Output of a DFT surrogate for possibly hypothetical materials.

amorphous Si10Te61S29 / ML-r2SCAN with HSE06's shift (remark: a learned potential made the glass; this method failed a lab check) / predicted Tauc gap 0.67 eV
amorphous Ta2O5–Bi2O3–TiO2–HfO2 (29 mol% Ta2O5, 23.7 mol% Bi2O3, 24.4 mol% TiO2, 22.9 mol% HfO2) / ML-r2SCAN with HSE06's shift (remark: a learned potential made the glass; this method failed a lab check) / predicted Tauc gap 4.05 eV
amorphous Nb39Ge23Si10As28 (at.%) / ML-r2SCAN with HSE06's shift (remark: a learned potential made the glass; this method failed a lab check) / predicted Tauc gap 2.20 eV
amorphous Si0.88Ti0.12O1.48N0.35 / ML-r2SCAN with HSE06's shift (remark: a learned potential made the glass; this method failed a lab check) / predicted Tauc gap 4.02 eV
amorphous WO3–HfO2 (84 mol% WO3, 16 mol% HfO2) / ML-r2SCAN with HSE06's shift (remark: a learned potential made the glass; this method failed a lab check) / predicted Tauc gap 4.05 eV
amorphous Ga44Sb31Se25 (at.%) / ML-r2SCAN with HSE06's shift (remark: a learned potential made the glass; this method failed a lab check) / predicted Tauc gap 0.58 eV
amorphous Ti56Zr36Nb8 oxide / ML-r2SCAN with HSE06's shift (remark: a learned potential made the glass; this method failed a lab check) / predicted Tauc gap 4.15 eV
amorphous Sn0.32Si0.3Sr0.2Ge0.18O0.72N0.72 / ML-r2SCAN with HSE06's shift (remark: a learned potential made the glass; this method failed a lab check) / predicted Tauc gap 3.03 eV
amorphous HfO2–SiO2–Al2O3 (63 mol% HfO2, 28.3 mol% SiO2, 8.7 mol% Al2O3) / ML-r2SCAN with HSE06's shift (remark: a learned potential made the glass; this method failed a lab check) / predicted Tauc gap 5.79 eV
amorphous Cr84Hf9Ni7 oxynitride with 17% N / ML-r2SCAN with HSE06's shift (remark: a learned potential made the glass; this method failed a lab check) / predicted Tauc gap 3.49 eV
amorphous As49Sb51 (at.%) / ML-r2SCAN with HSE06's shift (remark: a learned potential made the glass; this method failed a lab check) / predicted Tauc gap 0.45 eV
amorphous Ga27Se73 (at.%) / ML-r2SCAN with HSE06's shift (remark: a learned potential made the glass; this method failed a lab check) / predicted Tauc gap 1.40 eV
amorphous La0.66Ca0.24Te0.1O1.28N0.1 / ML-r2SCAN with HSE06's shift (remark: a learned potential made the glass; this method failed a lab check) / predicted Tauc gap 3.37 eV
amorphous Mo82N18 oxynitride with 50% N / ML-r2SCAN with HSE06's shift (remark: a learned potential made the glass; this method failed a lab check) / predicted Tauc gap 2.91 eV
amorphous B62Al33Nb5 oxide / ML-r2SCAN with HSE06's shift (remark: a learned potential made the glass; this method failed a lab check) / predicted Tauc gap 4.87 eV
amorphous Si92La8 oxynitride with 6% N / ML-r2SCAN with HSE06's shift (remark: a learned potential made the glass; this method failed a lab check) / predicted Tauc gap 6.25 eV
amorphous Ge3Si8Sb89 (at.%) / ML-r2SCAN with HSE06's shift (remark: a learned potential made the glass; this method failed a lab check) / predicted Tauc gap 0.38 eV
amorphous Ga2O3–BaO–HfO2 (37 mol% Ga2O3, 42.5 mol% BaO, 20.5 mol% HfO2) / ML-r2SCAN with HSE06's shift (remark: a learned potential made the glass; this method failed a lab check) / predicted Tauc gap 4.33 eV
amorphous HfO2–Lu2O3–Ta2O5 (91.3 mol% HfO2, 6.5 mol% Lu2O3, 2.2 mol% Ta2O5) / ML-r2SCAN with HSE06's shift (remark: a learned potential made the glass; this method failed a lab check) / predicted Tauc gap 5.31 eV
amorphous Al0.49Hf0.26Sc0.25O0.75N0.59 / ML-r2SCAN with HSE06's shift (remark: a learned potential made the glass; this method failed a lab check) / predicted Tauc gap 3.85 eV
amorphous Si0.62Ca0.26B0.12O1.31N0.25 / ML-r2SCAN with HSE06's shift (remark: a learned potential made the glass; this method failed a lab check) / predicted Tauc gap 5.85 eV
amorphous W oxynitride with 39% N / ML-r2SCAN with HSE06's shift (remark: a learned potential made the glass; this method failed a lab check) / predicted Tauc gap 3.02 eV
amorphous ZrO2–TiO2–Lu2O3–BaO (55.1 mol% ZrO2, 22.7 mol% TiO2, 8.1 mol% Lu2O3, 14.1 mol% BaO) / ML-r2SCAN with HSE06's shift (remark: a learned potential made the glass; this method failed a lab check) / predicted Tauc gap 4.57 eV
amorphous Hf0.87Zr0.13O0.8N0.8 / ML-r2SCAN with HSE06's shift (remark: a learned potential made the glass; this method failed a lab check) / predicted Tauc gap 3.15 eV
amorphous Al38Ag20Cs26S16 / ML-r2SCAN with HSE06's shift (remark: a learned potential made the glass; this method failed a lab check) / predicted Tauc gap 1.87 eV
amorphous ZnO–WO3–SiO2–TeO2 (40 mol% ZnO, 26 mol% WO3, 25 mol% SiO2, 9 mol% TeO2) / ML-r2SCAN with HSE06's shift (remark: a learned potential made the glass; this method failed a lab check) / predicted Tauc gap 4.30 eV
amorphous As35Ge23Si11Te31 / ML-r2SCAN with HSE06's shift (remark: a learned potential made the glass; this method failed a lab check) / predicted Tauc gap 0.64 eV
amorphous ZrO2–BaO (59 mol% ZrO2, 41 mol% BaO) / ML-r2SCAN with HSE06's shift (remark: a learned potential made the glass; this method failed a lab check) / predicted Tauc gap 5.19 eV
amorphous GeO2–Al2O3–SiO2–TiO2 (58.8 mol% GeO2, 13 mol% Al2O3, 23.7 mol% SiO2, 4.5 mol% TiO2) / ML-r2SCAN with HSE06's shift (remark: a learned potential made the glass; this method failed a lab check) / predicted Tauc gap 4.91 eV
amorphous La2O3–Nb2O5–Al2O3 (48 mol% La2O3, 38 mol% Nb2O5, 14 mol% Al2O3) / ML-r2SCAN with HSE06's shift (remark: a learned potential made the glass; this method failed a lab check) / predicted Tauc gap 4.71 eV
amorphous Si0.81Hf0.19O0.6N0.93 / ML-r2SCAN with HSE06's shift (remark: a learned potential made the glass; this method failed a lab check) / predicted Tauc gap 4.02 eV
amorphous Ge41Se48Y11 / ML-r2SCAN with HSE06's shift (remark: a learned potential made the glass; this method failed a lab check) / predicted Tauc gap 1.09 eV